Estimated by a model fitted to DFT

Task: estimate the ML-estimated r²SCAN+rVV10 result for P4/mbm Nb3Si2(110) on Cmcm ScGe(010).
Answer: W_sep 2.74 J m⁻²

Q: What does ML-estimated r²SCAN+rVV10 give for CuMnAs(100) (P4/nmm) deposited on Sn(100) (I4_1/amd)?
A: The W_sep is 1.48 J m⁻².

Q: What does ML-estimated r²SCAN+rVV10 give for Pmmn Cu3Al(001) on I41/a CaMoO4(112) (remark: this method failed a lab check: work of separation)?
A: The W_sep is 0.76 J m⁻².

Q: What does ML-estimated r²SCAN+rVV10 give for CoSi2(110) (Fm-3m) deposited on LaRhO3(100) (Pnma) (remark: this method failed a lab check: work of separation)?
A: The W_sep is 3.78 J m⁻².

Task: estimate the ML-estimated r²SCAN+rVV10 result for Pna21 ZnSiN2(010) on Pbca HfO2(010).
Answer: W_sep 4.05 J m⁻²

Q: What does ML-estimated r²SCAN+rVV10 give for Hf(10-10) (P6_3/mmc) deposited on Gd2BiO2(101) (I4/mmm)?
A: The W_sep is 2.74 J m⁻².

Task: estimate the ML-estimated r²SCAN+rVV10 result for Cu3Al(001) (Pmmn) deposited on ScSb(100) (Fm-3m).
Answer: W_sep 1.76 J m⁻²

Task: estimate the ML-estimated r²SCAN+rVV10 result for VTc(100) (Pm-3m) deposited on W(100) (Im-3m).
Answer: W_sep 6.07 J m⁻²